Machine-learning estimates for materials that may not exist (not calculations):

alumina–largely disordered Al3Ru interface by ML-r2SCAN (remark: a learned potential made the glass; this method failed a lab check) -> effective work function 3.63 eV
hafnium silicate–largely disordered Hf3Ir interface by ML-r2SCAN (remark: a learned potential made the glass; this method failed a lab check) -> effective work function 3.89 eV
alumina–LuRu interface by ML-r2SCAN (remark: a learned potential made the glass; this method failed a lab check) -> effective work function 3.51 eV
zirconia–crystalline NiW interface by ML-r2SCAN (remark: a learned potential made the glass; this method failed a lab check) -> effective work function 4.06 eV
hafnium oxide–Ir3Ru interface, interfacial oxygen 4.5 nm⁻² by ML-r2SCAN (remark: a learned potential made the glass; this method failed a lab check) -> effective work function 5.39 eV
crystalline Ti3Zr on amorphous HfO2 with 2 O/nm² between them by ML-r2SCAN (remark: a learned potential made the glass; this method failed a lab check) -> effective work function 3.55 eV
alumina–crystalline CuNi interface by ML-r2SCAN (remark: a learned potential made the glass; this method failed a lab check) -> effective work function 4.84 eV
zirconia–TaMo interface by ML-r2SCAN (remark: a learned potential made the glass; this method failed a lab check) -> effective work function 3.97 eV